Ag3Mn in Cm, (100) facet by ML-r2SCAN => surface energy σ 1.11 J/m^2
GeTe2 bilayer by ML-r2SCAN+rVV10 (remark: this method failed a lab check) => separation energy per unit area 0.334 J/m^2
Ce2Sr3O7 in I4/mmm by ML-r2SCAN => modulus of rigidity (G) 50 GPa
ordered Zr0.5Ti0.5O2 in Pca21, (120) facet by ML-r2SCAN => surface energy σ 1.31 J/m^2
TbSF in P4/nmm, Mg on Tb's site by ML-DD-RSH-CAM (remark: further charges may be stable; 4f levels left out) => charge-state transition level (1-/0) referenced to the VBM 0.47 eV
OsP2(001) [Pnnm] deposited on SnWO4(010) [Pnna] by ML-r2SCAN+rVV10 with HSE06 band edges => barrier height for holes going from OsP2 to SnWO4 0.82 eV
YZrSn2 in P4/mmm by ML-r2SCAN => K0 81 GPa
TiBaP2 in C2/c, (100) facet by ML-r2SCAN => surface energy σ 0.52 J/m^2
amorphous Si0.348C0.652:H (31 at.% H, density 2.395 g/cm³) by ML-r2SCAN+rVV10 (remark: a learned potential made the glass) => Young modulus 200 GPa
amorphous Ga0.5Si0.5O0.7N0.7 on GaN by ML-r2SCAN with hybrid band edges (remark: a learned potential made the glass; this method failed a lab check) => conduction-edge offset (Ga0.5Si0.5O0.7N0.7 relative to GaN) 1.47 eV
GeGaCo2 in Fm-3m by ML-r2SCAN => free-carrier plasma frequency 5.72 eV
ZnVPd2 in P4/mmm, (001) facet by ML-r2SCAN => electron work function 4.08 eV
amorphous Si66In34 oxide by ML-r2SCAN (remark: a learned potential made the glass) => DC dielectric constant 7.04
V3Be5O12F in P63/m by ML-r2SCAN => me* 13.6 m_0
NiGa/Si(001), with interfacial Pd by ML-r2SCAN => interfacial energy per unit area (γ_int) 0.47 J/m^2
In2Pd3Mn in Cmmm, (010) facet by ML-r2SCAN => electron work function 4.48 eV
Ge dissolved in Cu at 550 K by ML-r2SCAN => Gibbs free energy of grain boundary segregation -0.39 eV
Zn2CaSb2 in P-3m1, Li dopant on a Ca site by ML-r2SCAN+rVV10 with HSE06 band edges (remark: further charges may be stable) => charge-state transition level (1-/0) referenced to the VBM 0.01 eV
crystalline ScRhN2 on amorphous ZrO2 by ML-r2SCAN (remark: a learned potential made the glass; this method failed a lab check) => effective work function (EWF) 3.94 eV
crystalline AlV on amorphous ZrO2 by ML-r2SCAN (remark: a learned potential made the glass) => unrelaxed W_sep 2.78 J/m^2
La(111) on TiSi(110) (FeB structure) by ML-r2SCAN+rVV10 (remark: this method failed a lab check) => interface separation energy 2.42 J/m^2
In3C2 in P321 by ML-r2SCAN => free-carrier plasma frequency 4.18 eV
junction between Ca0.5Pb0.5Zr0.75Sn0.25O3 and Ba0.5Ca0.5Sn0.75Ge0.25O3, strained to SrZr0.75Ge0.25O3 (001) by an ML model of a dielectric-dependent hybrid with spin–orbit coupling (remark: this method failed a lab check) => barrier height for electrons going from Ca0.5Pb0.5Zr0.75Sn0.25O3 to Ba0.5Ca0.5Sn0.75Ge0.25O3 -2.42 eV
1L-GaS contacted by Al(110) by ML-r2SCAN+rVV10 => unrelaxed work of adhesion 0.32 J/m^2